Estimated by a model fitted to DFT

Within estimated HSE06, interstitial Li next to an extra, interstitial Mn atom in diamond cubic Si (Fd-3m) is found to have an energy gain upon Li_i(+1) + Mn_i(0) + e⁻ → Li_i–Mn_i(0) of 0.49 eV.
Within surrogate HSE06, interstitial H next to interstitial K in 2H-WSe2 is found to have a binding energy (positive if they attract) (H_i(0) + K_i(+1) → H_i–K_i(+1)) of 0.02 eV.
Cl on C's site next to F on C's site in 4H-SiC was studied in estimated HSE06, where its reaction energy gain for Cl_C(+2) + F_C(+1) → Cl_C–F_C(+3) equals 0.51 eV.
The Be_i-Li_i pair in m-HfO2 was studied in ML-HSE06, where its binding energy of the pair in charge state +1 equals 0.25 eV.